A fitted model's guesses for possibly hypothetical materials (not first-principles results)

Formula  Theory  Remark  Result
amorphous Be0.7Mg0.3O1 on 4H-SiC  ML-r²SCAN with hybrid band edges  a learned potential made the glass; this method failed a lab check  conduction band discontinuity (Be0.7Mg0.3O1 minus 4H-SiC) 1.32 eV
a-Al0.9Ti0.1O1.55/4H-SiC gate stack  ML-r²SCAN with hybrid band edges  a learned potential made the glass; this method failed a lab check  conduction band discontinuity (Al0.9Ti0.1O1.55 minus 4H-SiC) 0.72 eV
amorphous Si0.6Sc0.4O1.71Br0.19 on GaN  ML-r²SCAN with hybrid band edges  a learned potential made the glass; this method failed a lab check  conduction band discontinuity (Si0.6Sc0.4O1.71Br0.19 minus GaN) 3.15 eV
amorphous Y0.6Nb0.4O1.9 on GaN  ML-r²SCAN with hybrid band edges  a learned potential made the glass; this method failed a lab check  conduction band discontinuity (Y0.6Nb0.4O1.9 minus GaN) 1.15 eV